Estimated by a model fitted to DFT

1. silicon, interstitial H atom next to one Ni atom in an interstitial position: ML-HSE06 binding energy of the -1 complex 0.6 eV
2. beta-Si3N4, Ge_Si-P_N pair: ML-HSE06 binding energy (positive if they attract) (Fermi level at the valence band's top) 0.87 eV
3. HfSiO4 [I41/amd], nearest-neighbor pair of substitutional Ga on the Hf sublattice and C in place of one Si atom: estimated HSE06 binding energy, neutral complex from neutral partners 1.12 eV
4. 4H-SiC [P63mc], Cl atom occupying a C site paired with F in place of one C atom: ML-predicted HSE06 binding energy (positive if they attract) (Fermi level at mid-gap) 0.32 eV
5. cubic Y2O3 [Ia-3], Zn on Y's site next to interstitial N: estimated HSE06 pair binding energy at total charge +4 1.2 eV
6. wurtzite AlN, Zr substituting for Al immediately neighbouring Sn substituting for Al: surrogate HSE06 fixed-charge binding energy (q = -2) 1.03 eV
7. hexagonal La2O3, Sb on La's site next to Zn on La's site: estimated HSE06 binding energy (attraction positive) for Sb_La(+2) + Zn_La(0) → Sb_La–Zn_La(+2) 0.5 eV
8. diamond (C), copper atom at an interstitial site beside titanium at a carbon site: estimated HSE06 stabilization energy of the pair in Ti_C(0) + Cu_i(-1) → Ti_C–Cu_i(-1) 1.67 eV
9. h-BN, one In atom in place of a host B atom in the first coordination shell of a single Si atom replacing B: ML-predicted HSE06 pair binding energy for a Fermi level at the conduction band's bottom 0.38 eV
10. alpha-quartz SiO2 [P3221], Na on Si's site next to interstitial Li: ML-estimated HSE06 binding energy for all-neutral constituents 7.71 eV
11. alpha-beryllium oxide, vanadium interstitial complexed with zirconium substituting for beryllium: ML-HSE06 binding energy (positive if they attract) (Zr_Be(0) + vanadium_i(+1) → Zr_Be–vanadium_i(+1)) 1.94 eV
12. polar orthorhombic HfO2, F on the O site next to interstitial K: estimated HSE06 stabilization energy of the pair in F_O(+1) + K_i(+1) → F_O–K_i(+2) -0.08 eV
13. wurtzite GaN, K on Ga's site next to interstitial Ga: surrogate HSE06 pair binding energy for a Fermi level at mid-gap 4.3 eV
14. bixbyite In2O3 [Ia-3], Zn_In-Ni_i complex: surrogate HSE06 equilibrium binding energy at the host's own trapped hole's level 0.35 eV
15. zinc-blende SiGe [F-43m], nearest-neighbor pair of a V_Si vacancy and an indium atom occupying a germanium site, an ordered alloy: ML-HSE06 binding energy with the Fermi level at the valence band's top 1.43 eV
16. bixbyite Sc2O3, nearest-neighbour configuration of one Hf atom in place of a host Sc atom and the Fe_i defect: ML-estimated HSE06 complex binding energy, Hf_Sc(+1) + Fe_i(+3) → Hf_Sc–Fe_i(+4) -0.82 eV
17. zinc-blende InP, one Mg atom in place of a host In atom and substitutional Cu on the In site on neighbouring sites: surrogate HSE06 pair binding energy (Cu_In(0) + Mg_In(-1) → Cu_In–Mg_In(-1)) 0.11 eV
18. wurtzite ZnO [P63mc], C at a site normally held by O and a vacancy on the Zn sublattice on neighbouring sites: ML-predicted HSE06 binding energy (Fermi level at the valence band's top) 6.03 eV
19. rhombohedral LaAlO3 [R-3c], complex of B in place of one La atom and Ba substituting for Al: ML-HSE06 binding energy for B_La(+1) + Ba_Al(+1) → B_La–Ba_Al(+2) 1.88 eV
20. CuAu-I ordered InGaAs2, B substituting for In next to Hf substituting for Ga, an ordered alloy: ML-predicted HSE06 binding energy of the pair in charge state +1 0.11 eV
21. zinc-blende CdTe, P_Cd-Co_i complex: surrogate HSE06 fixed-charge binding energy for P_Cd(0) + Co_i(+1) → P_Cd–Co_i(+1) 0.46 eV
22. α-quartz GeO2 [P3121], Hf_Ge-Cr_i complex: ML-estimated HSE06 fixed-charge binding energy (q = +2) 0.34 eV
23. α-CaF2, C_Ca-Y_Ca complex: estimated HSE06 defect-pair binding energy for C_Ca(-3) + Y_Ca(+1) → C_Ca–Y_Ca(-2) 1.65 eV
24. 2H-WSe2, vanadium at an interstitial site complexed with vanadium at an interstitial site: surrogate DFT-HSE06 complex binding energy (energy released on pairing) for vanadium_i^{×} + vanadium_i^{×} -> (vanadium_i–vanadium_i)^{×} 1.17 eV
25. alpha-Ge, In on the Ge site next to Si at a Ge site: ML-estimated HSE06 binding energy, neutral complex from neutral partners 0 eV
26. β-Ga2O3 [C2/m], single Si atom replacing Ga paired with one Mo atom in place of a host Ga atom at nearest-neighbour distance: ML-predicted HSE06 binding energy associated with Mo_Ga(+1) + Si_Ga(+1) → Mo_Ga–Si_Ga(+2) -0.33 eV
27. zinc-blende GaAs [F-43m], La replacing a Ga atom beside Cd in place of one Ga atom: ML-estimated HSE06 binding energy (positive if they attract) (Fermi level at the valence band's top) 0.11 eV
28. rutile TiO2, nearest-neighbour pair of substitutional Al on the Ti site and W occupying one Ti site: ML-predicted HSE06 charge-conserving binding energy for Al_Ti(+1) + W_Ti(+2) → Al_Ti–W_Ti(+3) 0.07 eV
29. crystalline InGaZnO4, with Ga and Zn ordered in rows, Be on In's site next to Sb on Zn's site: ML-estimated HSE06 energy gain upon Be_In(-1) + Sb_Zn(+1) → Be_In–Sb_Zn(0) 0.69 eV
30. zinc-blende GaP, one H atom in an interstitial position in the first coordination shell of one Mn atom in an interstitial position: ML-estimated HSE06 energy lowering upon pairing, H_i(+1) + Mn_i(+1) → H_i–Mn_i(+2) 0.21 eV
31. baddeleyite (ZrO2), Nb atom occupying a Zr site beside substitutional As on the Zr sublattice: surrogate HSE06 charge-conserving binding energy for As_Zr(-1) + Nb_Zr(+1) → As_Zr–Nb_Zr(0) 0.35 eV
32. rock-salt MgO, complex of an indium atom occupying a magnesium site and substitutional sodium on the magnesium sublattice: ML-HSE06 pair binding energy (In_Mg(+1) + Na_Mg(-1) → In_Mg–Na_Mg(0)) 0.38 eV